Estimated by a model fitted to DFT

| Formula | Symmetry | System | Theory | Migration barrier [eV] |
|---|---|---|---|---|
| GaP | F-43m | Hf migration by the interstitial mechanism, zinc-blende, charge 0 | ML-predicted HSE06 | 1.79 |
| wurtzite zinc oxide | - | interstitial nickel diffusion, 3+ charge state | ML-predicted HSE06 | 0.87 |
| SnO2 | P42/mnm | Ge migration by the vacancy mechanism, rutile, on Sn's site, paired with a vacancy of Sn, charge -4 | ML-estimated r²SCAN | 2.25 |
| zinc-blende cadmium telluride | - | interstitial bromine diffusion, 1+ charge state | surrogate r²SCAN | 0.6 |
| Y2O3 | Ia-3 | Sc migration by the interstitial mechanism, bixbyite, charge +3 | estimated r²SCAN | 1.69 |
| diamond-cubic silicon | - | interstitial manganese diffusion, 1- charge state | surrogate r²SCAN | 0.79 |
| zinc-blende indium phosphide | - | interstitial nitrogen diffusion, 3- charge state | ML-r²SCAN | 1.6 |
| zinc-blende boron arsenide | - | interstitial silicon diffusion, 2+ charge state | estimated r²SCAN | 1.43 |
| C54 titanium disilicide | - | migration of the W_Si–V_Si pair | estimated r²SCAN | 1.73 |
| Sc2O3 | Ia-3 | vanadium migration by the interstitial mechanism, bixbyite, charge +3 | ML-r²SCAN | 1.9 |
| zinc-blende ZnSe | - | migration of the La_Zn–V_Zn pair, 1- charge state | ML-predicted r²SCAN | 1.75 |
| La2O3 | P-3m1 | Pd migration by the interstitial mechanism, hexagonal, charge +2 | estimated HSE06 | 1.12 |
| diamond-cubic carbon | - | interstitial tungsten diffusion, 1+ charge state | surrogate HSE06 | 3.12 |
| SiC | F-43m | Sc migration by the vacancy mechanism, 3C, on Si's site, paired with a vacancy of Si, charge 0 | ML-predicted r²SCAN | 5.35 |
| In2O3 | Ia-3 | C migration by the interstitial mechanism, bixbyite, charge 0 | ML-predicted HSE06 | 2.07 |
| tetragonal zirconia | - | migration of the C_O–V_O pair, neutral charge state | surrogate HSE06 | 1.62 |
| ordered crystalline IGZO | - | interstitial iron diffusion, 1+ charge state | estimated r²SCAN | 0.46 |
| β-silicon nitride | - | interstitial strontium diffusion, 2+ charge state | estimated r²SCAN | 0.23 |
| α-quartz silica | - | interstitial phosphorus diffusion, 3+ charge state | ML-r²SCAN | 1.2 |
| zinc-blende ZnS | - | interstitial tantalum diffusion, 4+ charge state | ML-predicted r²SCAN | 1.55 |
| anatase titanium dioxide | - | migration of the As_O–V_O pair, 1- charge state | ML-estimated r²SCAN | 2.79 |
| fcc aluminum | - | migration of the Cu_Al–V_Al pair | ML-predicted r²SCAN | 0.77 |
| ZnTe | F-43m | P migration by the interstitial mechanism, zinc-blende, charge 0 | ML-predicted HSE06 | 0.58 |
| Ge | Fd-3m | vanadium migration by the interstitial mechanism, diamond-cubic, charge 0 | ML-estimated r²SCAN | 0.94 |